{"formula": "rubidium gold hydride Rb7Au4H", "sg": "C2/m", "case": "(100) face", "xc": "ML-r2SCAN", "electron work function [eV]": 2.16}
{"formula": "AsCoGaO (114) surface", "sg": "P4/nmm", "xc": "ML-PBEsol", "electron work function [eV]": 4.71}
{"formula": "Ge7Mo4Zn", "sg": "P-1", "case": "(01-1) surface", "xc": "ML-RPBE", "electron work function [eV]": 4.29}
{"formula": "zirconium molybdenum oxide Zr6Mo3O2", "sg": "C2/m", "case": "(10-1) face", "xc": "ML-r2SCAN", "electron work function [eV]": 3.37}